Machine-learning estimates, not calculations

tetragonal NbAs(001) grown on rhombohedral KErTe2(10-11) by ML-predicted r²SCAN+rVV10 (remark: this method failed a lab check: work of separation) -> work of separation W_sep 1.13 J m-2